Source of all values: a machine-learned model estimating the named method's output, not calculations or measurements. Some random noise has been added.

With estimated HSE06, the neutral-pair binding energy for a complex of the F interstitial and a single Si atom replacing O at nearest-neighbour separation in In2O3 (Ia-3) is 2.80 eV.
As for an extra H atom between lattice sites and an extra Pd atom between lattice sites in adjacent positions in the tetragonal SrTiO3 lattice, the neutral binding energy (referenced to the two isolated neutral defects, positive if pairing is favoured) with estimated HSE06 comes out at about 0.69 eV.
For the 1NN complex of N on the S sublattice with one Pt atom in place of a host Zn atom in ZnS (F-43m), estimated HSE06 gives the neutral binding energy (referenced to the two isolated neutral defects, positive if pairing is favoured) as 3.3 eV.
In the case of the nearest-neighbour pair of Br occupying one Sb site and the Ru_i defect in GaSb (F-43m), the defect-pair binding energy (all species neutral, positive for attraction) from estimated HSE06 is 1.0 eV.
For the nearest-neighbour configuration of the W_i defect and the Fe interstitial in cubic BN, we find the estimated HSE06 neutral-state binding energy to be 2.25 eV.
Property: binding energy (neutral pair relative to its separate neutral parts, positive if bound); system: the 1NN complex of Pd at a site normally held by Ti with the Zr interstitial in rutile TiO2; estimated HSE06 value: 4.0 eV.
For a single Mg atom replacing Ga next to the Cl_Sb substitutional defect in GaSb (F-43m), estimated HSE06 gives the neutral-state binding energy as 1.7 eV.
If you need the pair binding energy (neutral charge states, negative if unbound) for the nearest-neighbour pair of an interstitial Au atom and Cu at an interstitial site in ZnTe, estimated HSE06 gives 1.3 eV.
Within estimated HSE06, the pair binding energy for the 1NN complex of an interstitial Mn atom with Li on the In sublattice in zinc-blende InP (remark: all defects neutral) comes to 2.5 eV.
